ML estimates for real and hypothetical materials (not first-principles results):

With ML-HSE06 with spin–orbit coupling, we obtain for the Zn0.625Hg0.375Te/MgTe interface grown on CdTe(001) (remark: this method failed a lab check) a ΔEv (Hg0.375Zn0.625Te relative to MgTe) of 1.00 eV.
With ML-HSE06 with spin–orbit coupling, we obtain for the Ge0.90625Si0.09375/Ge0.53125Si0.46875 interface grown on Ge(001) (remark: this method failed a lab check) a ΔEv (Si0.09375Ge0.90625 relative to Si0.46875Ge0.53125) of 0.21 eV.
With ML-HSE06 with spin–orbit coupling, we obtain for AlAs0.9375P0.0625/Al0.8125Ga0.1875As on GaAs(001) (remark: this method failed a lab check) a ΔEv (AlAs0.9375P0.0625 relative to Al0.8125Ga0.1875As) of -0.14 eV.
With ML-HSE06 with spin–orbit coupling, we obtain for the Sn0.09375Si0.90625/Ge0.84375Si0.15625 interface grown on Si0.5Ge0.5(001) (remark: this method failed a lab check) a ΔEv (Si0.90625Sn0.09375 relative to Si0.15625Ge0.84375) of -0.49 eV.
With ML-HSE06 with spin–orbit coupling, we obtain for the Ga0.8125In0.1875Sb/Cd0.75Mg0.25S0.5Se0.5 interface grown on In0.5Ga0.5Sb(001) (remark: this method failed a lab check) a ΔEv (In0.1875Ga0.8125Sb relative to Cd0.75Mg0.25S0.5Se0.5) of 1.61 eV.
With ML-HSE06 with spin–orbit coupling, we obtain for the Ga0.5625In0.4375Sb/Al0.8125In0.1875As interface grown on AlAs0.8125Sb0.1875(001) (remark: this method failed a lab check) a ΔEv (In0.4375Ga0.5625Sb relative to In0.1875Al0.8125As) of 1.62 eV.
Calculations on Ge0.9375Sn0.0625/In0.5625Ga0.4375P on GaAs(001) with ML-HSE06 with spin–orbit coupling (remark: this method failed a lab check) yield a ΔEv (Ge0.9375Sn0.0625 relative to In0.5625Ga0.4375P) of 1.10 eV.
Calculations on the Ga0.4375Al0.5625N/Al0.8125In0.1875N interface grown on In0.125Ga0.875N(10−10) with ML-HSE06 with spin–orbit coupling (remark: this method failed a lab check) yield a ΔEv (Al0.5625Ga0.4375N relative to In0.1875Al0.8125N) of 0.04 eV.